Q: What does ML-HSE06 on a learned potential's paths give for vacancy-mediated Ni self-diffusion in La3NiAlSe7 (space group No. 173) (ion charge: 2, path: the easiest)?
A: The diffusion barrier is 0.79 eV.

Q: What does ML-r2SCAN on a learned potential's paths give for vacancy-mediated O self-diffusion in Sc2O3 (space group No. 114) (ion charge: -2, path: the easiest)?
A: The diffusion barrier is 0.67 eV.

Task: estimate the ML-r2SCAN on a learned potential's paths result for diffusion of interstitial O in Sr2B5O9 (space group No. 123) (path: the easiest).
Answer: diffusion barrier 0.79 eV

Task: estimate the ML-r2SCAN on a learned potential's paths result for Y migration by the vacancy mechanism in YTeO4 (space group I41/amd) (charge: 3, path: the easiest).
Answer: diffusion barrier 2.57 eV